Source of all values: a machine-learned model estimating the named method's output, not calculations or measurements. Some random noise has been added.

The entry for Fe_i-O_i in rutile tin dioxide (P42/mnm) records the ML-HSE06 binding energy (positive if they attract) (between neutral defects) as about 1.81 eV.
What does ML-HSE06 give for the binding energy (separated minus paired, all defects neutral) of a defect pair in WSe2 monolayer with the C_Se substitutional defect next to cadmium occupying one W site? about 1.1 eV.
The ML-HSE06 functional places the binding energy of the complex for neutral pair from neutral constituents (energy cost of separating the pair) for a vacancy of O next to Sc on Ge's site in rutile GeO2 (P42/mnm) at 2.3 eV.
Q: What is the ML-HSE06 pairing energy (neutral defects, positive means attraction) for Hf on Ti's site next to Te on O's site in anatase TiO2 (I41/amd)? A: -0.2 eV.
ML-HSE06 puts the binding energy (positive if they attract) (between neutral defects) for the Va_{C}–Bi_{C} complex in 3C-SiC (F-43m) at 2.1 eV.
For a complex of carbon substituting for Te and a single barium atom replacing Te at nearest-neighbour separation in MoTe2 monolayer, we find the ML-HSE06 defect-pair binding energy (all species neutral, positive for attraction) to be about 0.8 eV.
For the binding energy (energy released on pairing) for neutral pair from neutral constituents for the Sc_{Si}-Ag_{Si} associate in 3C-SiC, the ML-HSE06 value is -0.10 eV.
If ML-HSE06 is used for a Si–Ag defect pair (Si_Al–Ag_i) in 2H-AlN, the resulting binding energy (positive = bound) for neutral pair from neutral constituents is about 0.9 eV.
The ML-HSE06 data give the association energy for neutral defects (isolated defects minus complex) for a bismuth-for-germanium substitution adjacent to a carbon-for-germanium substitution (Bi_Ge–C_Ge) in rutile GeO2 (P4_2/mnm) as 1.4 eV.
Question: For a complex of nitrogen substituting for oxygen and bismuth substituting for germanium in α-quartz GeO2 (P3121), what is the Eb (energy released on pairing) for neutral defects in ML-HSE06? Answer: 3.8 eV.
When the Ni-B pair (Niᵢ–B(W)) in 2H-WSe₂ is treated with ML-HSE06, the binding energy (> 0 is attractive) for neutral defects is 2.9 eV.
